# Neural-network predictions for known or invented materials (not first-principles results)

tetragonal Mo2AgGe2 (space group #127) | ML-r²SCAN | visible light transmittance of a 10 nm film 22 %
rhombohedral Hf6C5Sb2 (space group #166) | ML-r²SCAN | visible light transmittance of a 10 nm film 31 %
Mg2Sc2Ga2PtAu (space group I4mm) | ML-r²SCAN | visible light transmittance of a 10 nm film 27 %
tetragonal PtGa6Al (space group #123) | ML-r²SCAN | visible light transmittance of a 10 nm film 11 %
tetragonal Ba3In2Bi3P4Pb (space group #129) | ML-r2SCAN+rVV10 | visible light transmittance of a 10 nm film 31 %
tetragonal Gd3Y4Pu2O8 (space group #139) | ML-r²SCAN | visible light transmittance of a 10 nm film 56 %
orthorhombic YPtAg2 (space group #63) | ML-r²SCAN | visible light transmittance of a 10 nm film 29 %
tetragonal NiAu2Zn (space group #139) | ML-r²SCAN | visible light transmittance of a 10 nm film 24 %
orthorhombic Pd8Ga2Sb (space group #44) | ML-r²SCAN | visible light transmittance of a 10 nm film 27 %
rhombohedral ScCu8Mg3 (space group #160) | ML-r²SCAN | visible light transmittance of a 10 nm film 32 %
ScCoIrSn (space group F-43m) | ML-r²SCAN | visible light transmittance of a 10 nm film 27 %
Pd4Ru3Au (space group C2/m) | ML-r²SCAN | visible light transmittance of a 10 nm film 14 %
orthorhombic ordered Sr0.75Ca0.25AgBi2 (space group #67) | ML-r2SCAN+rVV10 | visible light transmittance of a 10 nm film 35 %
TaIr3Pd5Ru12Au3 (space group Pmm2) | ML-r²SCAN | visible light transmittance of a 10 nm film 11 %
hexagonal Hf4Zr7In8Fe (space group #189) | ML-r²SCAN | visible light transmittance of a 10 nm film 26 %
tetragonal Sc4Co3Ru (space group #123) | ML-r²SCAN | visible light transmittance of a 10 nm film 26 %
cubic Ni4HgSb12 (space group #204) | ML-r2SCAN+rVV10 | visible light transmittance of a 10 nm film 16 %
monoclinic GaBi4Pd6Au6 (space group #12) | ML-r²SCAN | visible light transmittance of a 10 nm film 22 %
LaMgHf2Si2 (space group P-3m1) | ML-r²SCAN | visible light transmittance of a 10 nm film 26 %
tetragonal Th10CuSb5 (space group #97) | ML-r²SCAN | visible light transmittance of a 10 nm film 28 %
ScRh4P12 (space group P3) | ML-r²SCAN | visible light transmittance of a 10 nm film 28 %
SrCaSi2 (space group Pmc21) | ML-r²SCAN | visible light transmittance of a 10 nm film 32 %
orthorhombic Y3CSe2 (space group #71) | ML-r²SCAN | visible light transmittance of a 10 nm film 53 %
orthorhombic TcMo2Fe5 (space group #42) | ML-r²SCAN | visible light transmittance of a 10 nm film 14 %